Estimated by a model fitted to DFT

According to ML-estimated r2SCAN+rVV10, cubic PtIn₂(110)/tetragonal Nb₅Si₃(110) has an interface separation energy of 2.9 J/m^2.
According to ML-estimated r2SCAN+rVV10, rhombohedral Y₂C(0001)/cubic KCl(100) (remark: this method failed a lab check: work of separation) has an interface separation energy of 0.3 J/m^2.
According to ML-estimated r2SCAN+rVV10, tetragonal NbIr(110)/hexagonal NdGa₂(101̄2) has an interface separation energy of 3.3 J/m^2.
At the ML-estimated r2SCAN+rVV10 level, cubic Nb₃Sn(100)/tetragonal Pt₂Si(100) shows an interface separation energy of 3.8 J/m^2.
According to ML-estimated r2SCAN+rVV10, tetragonal FePt(101)/rhombohedral CuRhO₂(112̄0) (remark: this method failed a lab check: work of separation) has an interface separation energy of 2.4 J/m^2.
According to ML-estimated r2SCAN+rVV10, P4/mmm K2PtCl4(001) on P21 HfZrO4(001) [ferroelectric hafnia (100)] has an interface separation energy of 0.3 J/m^2.
According to ML-estimated r2SCAN+rVV10, cubic Ba₃SnO(110)/cubic Cu(110) has an interface separation energy of 1.3 J/m^2.
At the ML-estimated r2SCAN+rVV10 level, hexagonal Mo₂GaC(101̄0)/hexagonal Si₃N₄(112̄0) (remark: this method failed a lab check: work of separation) shows an interface separation energy of 3.3 J/m^2.
At the ML-estimated r2SCAN+rVV10 level, hexagonal Hf(0001)/rhombohedral KNdS₂(101̄4) (remark: this method failed a lab check: work of separation) shows an interface separation energy of 1.4 J/m^2.
According to ML-estimated r2SCAN+rVV10, the interface between Y(0001) and C-terminated Ti₃AlC(111) (remark: this method has passed no lab check, and failed one on pairs that react) has a work of interfacial separation per unit area of 3.4 J/m^2.
According to ML-estimated r2SCAN+rVV10, cubic LaH₂(111)/monoclinic TaS₃(102̄) has an interface separation energy of 1.7 J/m^2.
At the ML-estimated r2SCAN+rVV10 level, P6/mmm TiB2(10-11) on Pmc21 InGaN2(010) [wurtzite (10-10)] (remark: this method failed a lab check: work of separation) shows an interface separation energy of 2.6 J/m^2.
According to ML-estimated r2SCAN+rVV10, cubic Cr(110)/cubic NdCd(100) has an interface separation energy of 2.7 J/m^2.
At the ML-estimated r2SCAN+rVV10 level, tetragonal YSi₂(103)/tetragonal MoSi₂(110) shows an interface separation energy of 2.2 J/m^2.
According to ML-estimated r2SCAN+rVV10, hexagonal Pt₂B(0001)/orthorhombic PbCl₂(001) (remark: this method failed a lab check: work of separation) has an interface separation energy of 0.9 J/m^2.
At the ML-estimated r2SCAN+rVV10 level, Fm-3m NdTe(100) on Cmcm CaTi2O4(001) shows an interface separation energy of 1.2 J/m^2.